{"formula": "a-Si-Al-O-N (cation ratio Si:Al = 53:47, N/(N+O) = 0.09)", "xc": "ML-r2SCAN with HSE06's shift", "remark": "a learned potential made the glass; this method failed a lab check", "estimated band gap energy by the Tauc method [eV]": 5.99}
{"formula": "a-In–As–Se (9 at.% In, 38 at.% As and 53 at.% Se)", "xc": "ML-r2SCAN with HSE06's shift", "remark": "a learned potential made the glass; this method failed a lab check", "estimated band gap energy by the Tauc method [eV]": 1.40}
{"formula": "a-Zr-Hf-O-N (cation ratio Zr:Hf = 50:50, N/(N+O) = 0.24)", "xc": "ML-r2SCAN with HSE06's shift", "remark": "a learned potential made the glass; this method failed a lab check", "estimated band gap energy by the Tauc method [eV]": 3.60}
{"formula": "a-Ge–Si–Te (52 at.% Ge, 13 at.% Si and 35 at.% Te)", "xc": "ML-r2SCAN with HSE06's shift", "remark": "a learned potential made the glass; this method failed a lab check", "estimated band gap energy by the Tauc method [eV]": 0.50}
{"formula": "amorphous Ge4Te84Se12", "xc": "ML-r2SCAN with HSE06's shift", "remark": "a learned potential made the glass; this method failed a lab check", "estimated band gap energy by the Tauc method [eV]": 0.53}
{"formula": "a-ZrSiNbOx (Zr:Si:Nb = 63:23:14)", "xc": "ML-r2SCAN with HSE06's shift", "remark": "a learned potential made the glass; this method failed a lab check", "estimated band gap energy by the Tauc method [eV]": 4.64}
{"formula": "a-ZrSiTiLaOx (Zr:Si:Ti:La = 37:23:21:19)", "xc": "ML-r2SCAN with HSE06's shift", "remark": "a learned potential made the glass; this method failed a lab check", "estimated band gap energy by the Tauc method [eV]": 4.57}
{"formula": "a-GaSiOx (Ga:Si = 55:45)", "xc": "ML-r2SCAN with HSE06's shift", "remark": "a learned potential made the glass; this method failed a lab check", "estimated band gap energy by the Tauc method [eV]": 4.36}
{"formula": "amorphous B21P14Se50Te15", "xc": "ML-r2SCAN with HSE06's shift", "remark": "a learned potential made the glass; this method failed a lab check", "estimated band gap energy by the Tauc method [eV]": 1.48}
{"formula": "a-ZrGaSiWOx (Zr:Ga:Si:W = 40:28:19:13)", "xc": "ML-r2SCAN with HSE06's shift", "remark": "a learned potential made the glass; this method failed a lab check", "estimated band gap energy by the Tauc method [eV]": 4.50}
{"formula": "a-BiTaSiOx (Bi:Ta:Si = 62:26:12)", "xc": "ML-r2SCAN with HSE06's shift", "remark": "a learned potential made the glass; this method failed a lab check", "estimated band gap energy by the Tauc method [eV]": 3.80}
{"formula": "amorphous Ge26Ag12Te40Se22", "xc": "ML-r2SCAN with HSE06's shift", "remark": "a learned potential made the glass; this method failed a lab check", "estimated band gap energy by the Tauc method [eV]": 0.52}